Estimates, from a fitted model

Correction: the ML-estimated band gap of Sb₂Se₁.₈₁S₁.₁₉ is 1.7 electron-volts.